Estimates, from a fitted model

# ML-estimated band gap [eV]; ML-estimated Debye temperature Θ_D [K]; ML-estimated modulus of compression [GPa]
TbGd3I3Cl3O12 3.9 249 54
KF2 3.2 245 24.1
CsBi (Fm-3m) 0.17 98.1 13.9
Ag0.85Tl0.15SbSe2 0.9 169 40.3
K7Au5O2 1.6 153 23.1
BP0.25As0.75 (F-43m) 1.9 697 155
Al5Ge3N 0.9 403 90
Y3W(BrO2)3 3.3 298 81
Zn0.3Pr0.7As0.78S0.22 0.71 279 72
Ga2Se5 1.9 215 26.1
CrSbO3 2.0 442 106
AlGaS3 3.4 334 43.7
BaSc6Sb2Se6S9 1.4 266 47.7
Fe0.21Ni0.79O 3.3 560 184
FeP2HO7 2.7 485 54
Sr2Ir3O8 0.19 316 142